# Predictions of a model fitted to DFT for real and hypothetical materials (not simulated directly)

When rhombohedral Mg₂ScSbO₆ (R3) (absolute temperature 300 K) is calculated with ML-r²SCAN, the lattice thermal conductivity at a grain size of 100 nm is 6.9 W/m·K.

When orthorhombic BeHfN₂ (Pnma) (absolute temperature 300 K) is calculated with ML-r²SCAN, the lattice thermal conductivity at a grain size of 100 nm is 7.3 W/m·K.

We ran ML-r²SCAN on monoclinic SrWTeO₅F₂ (P2₁/c) (absolute temperature 300 K) and found that its lattice thermal conductivity at a grain size of 100 nm is 1.11 W/m·K.

We ran ML-r²SCAN on YOF (P4/nmm) (at 300 K) and found that its lattice thermal conductivity at a grain size of 100 nm is 4.5 W/m·K.

When rhombohedral HfZr₂N₄ (R3̄m) (absolute temperature 300 K) is calculated with ML-r²SCAN, the lattice thermal conductivity at a grain size of 100 nm is 5.2 W/m·K.

We ran ML-r2SCAN+rVV10 on monoclinic WB₂O₆ (C2/c) (absolute temperature 300 K) and found that its lattice thermal conductivity at a grain size of 100 nm is 5.2 W/m·K.

We ran ML-r2SCAN+rVV10 on monoclinic B₂As (C2/m) (absolute temperature 300 K) and found that its lattice thermal conductivity at a grain size of 100 nm is 27.4 W/m·K.

We ran ML-r²SCAN on trigonal Mg₈BeCdSe₁₀ (P31m) (absolute temperature 300 K) and found that its lattice thermal conductivity at a grain size of 100 nm is 5.3 W/m·K.

We ran ML-r2SCAN+rVV10 on KBiTe2 (R-3m) (at 300 K) and found that its lattice thermal conductivity at a grain size of 100 nm is 1.27 W/m·K.

We ran ML-r2SCAN+U on orthorhombic MgP₂O₆ (Pbcn) (absolute temperature 300 K) and found that its lattice thermal conductivity at a grain size of 100 nm is 4.23 W/m·K.

We ran ML-r²SCAN on GeSeS (Pc) (at 300 K) and found that its lattice thermal conductivity at a grain size of 100 nm is 2.26 W/m·K.

When orthorhombic Bi₂Y₄O₉ (Pbam) (absolute temperature 300 K) is calculated with ML-r2SCAN+U, the lattice thermal conductivity at a grain size of 100 nm is 2.15 W/m·K.

We ran ML-r²SCAN on orthorhombic ordered Ba₀.₅Ca₁.₅Si (Pmc2₁) (absolute temperature 300 K) and found that its lattice thermal conductivity at a grain size of 100 nm is 1.13 W/m·K.

When Ba3Zr2VO9 (C2/m) (at 300 K) is calculated with ML-r2SCAN+U, the lattice thermal conductivity at a grain size of 100 nm is 3.74 W/m·K.

We ran ML-r2SCAN+U on triclinic Ca₈Mn₂Al₃Sb₃O₂₄ (P1̄) (absolute temperature 300 K) and found that its lattice thermal conductivity at a grain size of 100 nm is 3.59 W/m·K.

We ran ML-r2SCAN+U on triclinic LaMnTiO₆ (P1) (absolute temperature 300 K) and found that its lattice thermal conductivity at a grain size of 100 nm is 2.43 W/m·K.

When cubic BaSrCaAsP (P4̄3m) (absolute temperature 300 K) is calculated with ML-r²SCAN, the lattice thermal conductivity at a grain size of 100 nm is 1.17 W/m·K.

When monoclinic Ba₃Ra₃Si₂S₁₀ (P2₁/c) (absolute temperature 300 K) is calculated with ML-r2SCAN+rVV10, the lattice thermal conductivity at a grain size of 100 nm is 0.56 W/m·K.

When orthorhombic NaVSi₂O₆ (P2₁2₁2) (absolute temperature 300 K) is calculated with ML-r2SCAN+U, the lattice thermal conductivity at a grain size of 100 nm is 4.13 W/m·K.

We ran ML-r²SCAN on monoclinic TaON (P2₁/c) (absolute temperature 300 K) and found that its lattice thermal conductivity at a grain size of 100 nm is 12.4 W/m·K.

When orthorhombic Rb₂BiMoO₄(VO₄) (Ibca) (absolute temperature 300 K) is calculated with ML-r²SCAN, the lattice thermal conductivity at a grain size of 100 nm is 0.72 W/m·K.

When orthorhombic ordered SrHf₀.₅Ti₀.₅N₂ (Pnma) (absolute temperature 300 K) is calculated with ML-r²SCAN, the lattice thermal conductivity at a grain size of 100 nm is 3.45 W/m·K.

When Be8Se7S (I-42d) (at 300 K) is calculated with ML-r²SCAN, the lattice thermal conductivity at a grain size of 100 nm is 18.3 W/m·K.

When hexagonal BaCdMn₂O₆ (P6₃/mmc) (absolute temperature 300 K) is calculated with ML-r2SCAN+U, the lattice thermal conductivity at a grain size of 100 nm is 5.6 W/m·K.

We ran ML-r²SCAN on Mn2P2S7 (C2) (at 300 K) and found that its lattice thermal conductivity at a grain size of 100 nm is 1.68 W/m·K.

We ran ML-r2SCAN+U on triclinic Cs₄Ca₃F₁₀ (P1̄) (absolute temperature 300 K) and found that its lattice thermal conductivity at a grain size of 100 nm is 0.74 W/m·K.

When rhombohedral Sc₆TeO₁₂ (R3̄) (absolute temperature 300 K) is calculated with ML-r²SCAN, the lattice thermal conductivity at a grain size of 100 nm is 4.7 W/m·K.

We ran ML-r²SCAN on MgAsPbS5F5 (I4/mcm) (at 300 K) and found that its lattice thermal conductivity at a grain size of 100 nm is 0.88 W/m·K.

When rhombohedral FeSi₃F₁₅ (R3̄c) (absolute temperature 300 K) is calculated with ML-r2SCAN+U, the lattice thermal conductivity at a grain size of 100 nm is 1.84 W/m·K.

When orthorhombic MgB₂C₂ (Cmce) (absolute temperature 300 K) is calculated with ML-r²SCAN, the lattice thermal conductivity at a grain size of 100 nm is 20.1 W/m·K.

We ran ML-r2SCAN+rVV10 on orthorhombic ordered Mg₀.₅Cd₀.₅Se (Pmc2₁) (absolute temperature 300 K) and found that its lattice thermal conductivity at a grain size of 100 nm is 2.85 W/m·K.

When rhombohedral BiCl₃ (R3̄) (absolute temperature 300 K) is calculated with ML-r2SCAN+rVV10, the lattice thermal conductivity at a grain size of 100 nm is 0.60 W/m·K.